Estimated by a model fitted to DFT

Ge substituting for Si paired with Ge on the Si sublattice at nearest-neighbour distance in 3C-SiC was studied in surrogate HSE06, where its charge-conserving binding energy for Ge_Si(0) + Ge_Si(0) → Ge_Si–Ge_Si(0) equals -0.06 eV. Ca on Al's site next to Sb on Al's site in α-Al2O3 was studied in ML-estimated HSE06, where its binding energy of the complex formed via Ca_Al(+1) + Sb_Al(+2) → Ca_Al–Sb_Al(+3) equals -0.15 eV. Within ML-predicted HSE06, a vacancy of Hf next to interstitial Fe in monoclinic HfO2 is found to have an association energy for v_Hf(0) + Fe_i(+3) → v_Hf–Fe_i(+3) of 2.56 eV.